Estimated by a model fitted to DFT

BN (space group F-43m), Mg on B's site next to W on B's site | surrogate HSE06 (remark: shallow levels aren't counted) | trap depth E_c − E_t (+1/0) 2.61 eV
germanium-I, complex formed by Cl at an interstitial site and C at a substitutional site (Clᵢ–C_Ge) | ML-estimated HSE06 (remark: shallow levels aren't counted) | trap depth E_c − E_t (+1/0) 0.16 eV
α-alumina (space group R3̄c, No. 167), complex formed by a substitutional Si impurity at the O site and a substitutional N impurity at the O site (SiO–NO) | ML-predicted HSE06 (remark: shallow levels aren't counted) | trap depth E_c − E_t (+3/+1) 5.17 eV
wurtzite GaN (space group P63mc), F on N's site next to interstitial Mn | ML-HSE06 (remark: shallow levels aren't counted) | trap depth E_c − E_t (+1/0) 0.69 eV
beta-silicon nitride (space group P6₃/m, No. 176), complex formed by H at an interstitial site and a substitutional In impurity at the Si site (Hᵢ–In_Si) | ML-predicted HSE06 (remark: shallow levels aren't counted) | trap depth E_c − E_t (0/-2) 1.78 eV
ZrSiO4 (space group I41/amd), N on O's site next to Te on O's site | ML-estimated HSE06 (remark: shallow levels aren't counted) | trap depth E_c − E_t (+3/+2) 4.99 eV
rutile tin dioxide (space group P4₂/mnm, No. 136), complex formed by a substitutional Te impurity at the O site and a substitutional Al impurity at the Sn site (TeO–AlSn) | ML-HSE06 (remark: shallow levels aren't counted) | trap depth E_c − E_t (+1/-1) 0.99 eV
rock-salt magnesium oxide, complex formed by a substitutional Zn impurity at the Mg site and a substitutional Na impurity at the Mg site (ZnMg–NaMg) | estimated HSE06 (remark: shallow levels aren't counted) | trap depth E_c − E_t (0/-1) 5.1 eV
hexagonal lanthanum oxide (space group P3̄m1, No. 164), complex formed by Fe at an interstitial site and a substitutional In impurity at the La site (Feᵢ–In_La) | estimated HSE06 (remark: shallow levels aren't counted) | trap depth E_c − E_t (+3/+2) 3.65 eV
monoclinic hafnium oxide, complex formed by a substitutional Nb impurity at the Hf site and a substitutional In impurity at the Hf site (NbHf–InHf) | ML-HSE06 (remark: shallow levels aren't counted) | trap depth E_c − E_t (0/-1) 1.67 eV
c-indium oxide, complex formed by Co at an interstitial site and a substitutional Y impurity at the In site (Coᵢ–Y_In) | ML-predicted HSE06 (remark: shallow levels aren't counted) | trap depth E_c − E_t (+3/+2) 1.89 eV
2H-molybdenum disulfide, complex formed by O at an interstitial site and a substitutional F impurity at the S site (Oᵢ–F_S) | surrogate HSE06 (remark: shallow levels aren't counted) | trap depth E_c − E_t (0/-1) 0.21 eV
wurtzite aluminum nitride, complex formed by Co at an interstitial site and a substitutional Be impurity at the Al site (Coᵢ–Be_Al) | ML-estimated HSE06 (remark: shallow levels aren't counted) | trap depth E_c − E_t (+2/+1) 4.74 eV
β-gallium oxide (space group C2/m, No. 12), complex formed by Li at an interstitial site and a substitutional P impurity at the Ga site (Liᵢ–P_Ga) | ML-predicted HSE06 (remark: shallow levels aren't counted) | trap depth E_c − E_t (+3/+1) 0.96 eV
ordered Hf₀.₅Zr₀.₅O₂ (space group Pc, No. 7), complex formed by a substitutional Zn impurity at the Zr site and a substitutional Al impurity at the Zr site (ZnZr–AlZr), ordered alloy structure | ML-predicted HSE06 (remark: shallow levels aren't counted) | trap depth E_c − E_t (+1/0) 4.98 eV
cubic scandium oxide, complex formed by a substitutional W impurity at the Sc site and a substitutional N impurity at the O site (WSc–NO) | surrogate HSE06 (remark: shallow levels aren't counted) | trap depth E_c − E_t (+2/+1) 2.76 eV
diamond (carbon), complex formed by interstitial C and Si at a substitutional site (Cᵢ–Si_C) | ML-estimated HSE06 (remark: shallow levels aren't counted) | trap depth E_c − E_t (0/-1) 1.97 eV
wurtzite zinc oxide (space group P6₃mc, No. 186), complex formed by a substitutional Cu impurity at the Zn site and a substitutional As impurity at the Zn site (CuZn–AsZn) | ML-predicted HSE06 (remark: shallow levels aren't counted) | trap depth E_c − E_t (+2/+1) 1.05 eV
argutite (germanium dioxide), complex formed by a substitutional Sr impurity at the Ge site and a substitutional S impurity at the O site (SrGe–SO) | ML-HSE06 (remark: shallow levels aren't counted) | trap depth E_c − E_t (0/-1) 1.77 eV
monoclinic zirconia, complex formed by N at an interstitial site and a substitutional F impurity at the O site (Nᵢ–F_O) | ML-HSE06 (remark: shallow levels aren't counted) | trap depth E_c − E_t (0/-1) 1.98 eV
diamond cubic silicon, complex formed by vanadium at an interstitial site and F at an interstitial site | ML-HSE06 (remark: shallow levels aren't counted) | trap depth E_c − E_t (+2/+1) 1.09 eV
cubic gallium antimonide, complex formed by a substitutional W impurity at the Ga site and a substitutional Ti impurity at the Ga site (WGa–TiGa) | surrogate HSE06 (remark: shallow levels aren't counted) | trap depth E_c − E_t (+1/0) 0.27 eV
tungstenite (tungsten disulfide) (space group P6₃/mmc, No. 194), complex formed by Co at an interstitial site and Co at an interstitial site (Coᵢ–Coᵢ) | ML-estimated HSE06 (remark: shallow levels aren't counted) | trap depth E_c − E_t (+1/0) 0.51 eV
zircon-type hafnium silicate, complex formed by a Si-on-Hf antisite and a substitutional Mg impurity at the Si site (SiHf–MgSi) | ML-predicted HSE06 (remark: shallow levels aren't counted) | trap depth E_c − E_t (-2/-3) 1.19 eV
2H-tungsten diselenide (space group P6₃/mmc, No. 194), complex formed by a substitutional O impurity at the Se site and a substitutional Ba impurity at the W site (OSe–BaW) | ML-estimated HSE06 (remark: shallow levels aren't counted) | trap depth E_c − E_t (-2/-3) 0.03 eV
quartz (silica) (space group P3₂21, No. 154), complex formed by interstitial O and a substitutional Mg impurity at the Si site (Oᵢ–Mg_Si) | surrogate HSE06 (remark: shallow levels aren't counted) | trap depth E_c − E_t (0/-1) 5.12 eV
rutile (titanium dioxide), complex formed by Be at an interstitial site and a Ti vacancy (Beᵢ–V_Ti) | ML-predicted HSE06 (remark: shallow levels aren't counted) | trap depth E_c − E_t (+2/-2) 2.45 eV